Rough figures, taken from calculations and perturbed at random

With approximate hybrid DFT (HSE06), we obtain for an oxygen divacancy in α-Al₂O₃ a binding energy of the complex for neutral defects (energy cost of separating the pair) of 0.44 eV.
Calculations on a C substitutional on Si paired with a Sb substitutional on Si in zinc-blende SiGe (an ordered alloy) with approximate hybrid DFT (HSE06) (remark: C_Si–Sb_Si(+1) can rearrange into a lower defect; C_Si(0) can rearrange into a lower defect) yield a binding energy of the complex for C_Si× + Sb_Si• -> (C_Si–Sb_Si)• (energy cost of separating the pair) of -0.04 eV.
With approximate hybrid DFT (HSE06), we obtain for interstitial F paired with H in an interstitial position in CaF₂ (Fm3̄m, No. 225) (remark: the host may rearrange around F_i(+1)) a binding energy of the complex for Fermi level at the host's own trapped hole's level (energy cost of separating the pair) of 0.02 eV.
With approximate hybrid DFT (HSE06), we obtain for As on Si's site next to B on Si's site in α-quartz SiO2 (P3221) a binding energy of the complex for neutral defects (energy cost of separating the pair) of 4.02 eV.
With approximate hybrid DFT (HSE06), we obtain for a Ge substitutional on Ga paired with a Li substitutional on Ga in wurtzite GaN a binding energy of the complex for Ge_Ga• + Li_Ga′′ -> (Ge_Ga–Li_Ga)′ (energy cost of separating the pair) of 0.93 eV.
Calculations on a Ge substitutional on La paired with H in an interstitial position in hexagonal La₂O₃ with approximate hybrid DFT (HSE06) yield a binding energy of the complex for EF at midgap (energy cost of separating the pair) of 0.97 eV.
With approximate hybrid DFT (HSE06), we obtain for a Sn substitutional on Hf paired with F in an interstitial position in baddeleyite-type HfO₂ (remark: Sn_Hf–F_i can rearrange into a lower defect; the host may rearrange around F_i(0); F_i can rearrange into a lower defect) a binding energy of the complex for neutral defects (energy cost of separating the pair) of 0.05 eV.
Calculations on a B substitutional on Si paired with Si on the N site in beta-Si₃N₄ with approximate hybrid DFT (HSE06) (remark: B_Si–Si_N(0) can rearrange into a lower defect; B_Si–Si_N can rearrange into a lower defect) yield a binding energy of the complex for B_Si′ + Si_N• -> (B_Si–Si_N)× (energy cost of separating the pair) of 1.36 eV.
Calculations on an Al substitutional on Zr paired with a N substitutional on O in ZrHfO₄ (Pc, No. 7) (an ordered alloy) with approximate hybrid DFT (HSE06) yield a binding energy of the complex for Al_Zr′ + N_O•••• -> (Al_Zr–N_O)••• (energy cost of separating the pair) of 2.8 eV.
With approximate hybrid DFT (HSE06), we obtain for a Cu substitutional on Zn paired with a Ga substitutional on Zn in wurtzite ZnO (P6₃mc, No. 186) a binding energy of the complex for EF at the CBM (energy cost of separating the pair) of 0.16 eV.
Calculations on a Li substitutional on Zn paired with a vacant Se site in zinc-blende ZnSe with approximate hybrid DFT (HSE06) yield a binding energy of the complex for Li_Zn′ + Va_Se•• -> (Li_Zn–Va_Se)• (energy cost of separating the pair) of 1.09 eV.
Calculations on a Hf substitutional on Y paired with a vacant Y site in cubic Y₂O₃ with approximate hybrid DFT (HSE06) yield a binding energy of the complex for Hf_Y• + Va_Y′′′ -> (Hf_Y–Va_Y)′′ (energy cost of separating the pair) of 1.19 eV.